A machine-learned model estimated all of the following values to approximate the stated functional; they are not calculations or measurements. Some random noise has been added.

When Cd on Si's site next to Zn on Si's site in diamond cubic Si (Fd-3m) is treated with surrogate hybrid DFT (HSE06), the binding energy (positive if they attract) (between neutral defects) is 1.29 eV.
The surrogate hybrid DFT (HSE06) value of the complex binding energy (neutral pair from neutral constituents, > 0 is attractive) for the Hf-Zr pair (Hf_Ge–Zr_Si) in zincblende Si0.5Ge0.5 (ordered alloy) is 2.14 eV.
For NiAl(110) in contact with WSi-terminated W<sub>5</sub>Si<sub>3</sub>(110) (W5Si3 structure) across an interface containing sulfur impurities at 1.1e15 cm⁻² (remark: not checked against measurements), we find the surrogate DFT (r2SCAN) interfacial work of separation (both surfaces relaxed, impurity retained by the one that binds it more strongly) to be 1.1 J/m^2.
For an interstitial fluorine atom placed at the NbGa<sub>3</sub>-on-SiGe(100) interface (remark: an idealized interface), the interface segregation energy (lowest-energy interface site minus semiconductor bulk site) at the surrogate DFT (r2SCAN) level of theory is about -1.16 eV.
Result for interstitial iron trapped by the Zn2V complex in diamond-cubic Ge, surrogate hybrid DFT (HSE06) level, neutral-interstitial binding energy: about 2.2 eV.
Q: What is the surrogate hybrid DFT (HSE06) complex binding energy for neutral defects (isolated defects minus complex) for the hydrogen–scandium complex (Hᵢ–Scᵢ) in gallium nitride? A: 1.01 eV.
For the N_i defect added to a single Be2V defect in Ge, we find the surrogate hybrid DFT (HSE06) attachment energy (one extra neutral interstitial joining a neutral cluster, positive if bound) to be 4.1 eV.
When an interstitial platinum atom at the junction of amorphous Al<sub>0.8</sub>Y<sub>0.2</sub>O<sub>1.5</sub> and Ge(100) (remark: an idealized interface; a learned potential made the glass) is treated with surrogate DFT (r2SCAN), the interface segregation energy is -0.8 eV.
What does surrogate hybrid DFT (HSE06) give for the binding energy (neutral pair from neutral constituents, isolated defects minus complex) of Co on In's site next to N on P's site in zinc-blende InP (F-43m)? about -0.31 eV.
Within surrogate DFT (r2SCAN), the energy of segregation (dopant at the optimal interface site minus dopant in the semiconductor) for carbon on a host lattice site at the CoSi/Ge(100) interface (remark: an idealized interface) comes to about -1.3 eV.
For a system consisting of interstitial Ru neighboring P on the O site (Ru(i)–P(O)) in A-lanthanum oxide, the surrogate hybrid DFT (HSE06) E_bind for neutral defects (positive if bound) is about 3.24 eV.
This section concerns a vacancy decorated with three N and one Mg on adjacent substitutional sites in diamond cubic Si (remark: all defects neutral), whose total binding energy in surrogate hybrid DFT (HSE06) is 8.7 eV.
The surrogate hybrid DFT (HSE06) prediction for the binding energy (positive if they attract) (between neutral defects) of a Cd-for-Zn substitution complexed with an As-for-Zn substitution (Cd_Zn–As_Zn) in cubic zinc(II) selenide is 0.8 eV.
In the case of IrGe on Ge(110) with the Ta_i defect at the interface (remark: an idealized interface), the minimum segregation energy (interface minus semiconductor interior, at the most favourable site) from surrogate DFT (r2SCAN) is about -3.3 eV.
For the Mg3V cluster in diamond-cubic Ge with one cobalt atom in an interstitial position attached (remark: all defects neutral), the interstitial trapping energy expected from surrogate hybrid DFT (HSE06) is about 2.0 eV.
